Machine-learning estimates, not calculations

| crystal | theory | remark | work of separation [J/m²] |
|---|---|---|---|
| tantalum disulfide (0001)/scandium monogermanide (111) stack | ML-predicted r2SCAN+rVV10 | - | 1.21 |
| vanadium diboride (10$\bar{1}$2)/actinium dihydride (110) stack | ML-predicted r2SCAN+rVV10 | - | 1.86 |
| nickel germanide (001)/silver thioarsenite (11$\bar{2}$0) stack | ML-predicted r2SCAN+rVV10 | this method failed a lab check: work of separation | 1.19 |
| P4/mmm MnPt(101) on P63/mmc SrAgP(10-10) | ML-predicted r2SCAN+rVV10 | this method failed a lab check: work of separation | 1.58 |
| indium bismuthide (001)/nickel titanate (10$\bar{1}$1) stack | ML-predicted r2SCAN+rVV10 | this method failed a lab check: work of separation | 0.64 |
| titanium monoselenide (10$\bar{1}$0)/monoclinic hafnium oxide (11$\bar{1}$) stack | ML-predicted r2SCAN+rVV10 | this method failed a lab check: work of separation | 1.04 |
| iron(110)/Sn-terminated strontium stannate (010) | ML-predicted r2SCAN+rVV10 | this method failed a lab check: a work of adhesion's change between two substrates | 2.54 |
| Cmcm Pd3Te2(110) on I4/mmm TaNi2(110) | ML-predicted r2SCAN+rVV10 | - | 3.13 |
| magnesium titanate (10$\bar{1}$4)/rubidium iodide (110) stack | ML-predicted r2SCAN+rVV10 | - | 0.59 |
| iron diphosphide (001)/calcium hexafluoroplatinate (01$\bar{1}$2) stack | ML-predicted r2SCAN+rVV10 | - | 1.15 |
| I4/mmm Pt2Si(101) on P63/m Nb3Se4(10-10) | ML-predicted r2SCAN+rVV10 | - | 1.54 |
| TiAlN$_{2}$(110) [rock salt (100)]/CoGa(110) stack | ML-predicted r2SCAN+rVV10 | - | 2.03 |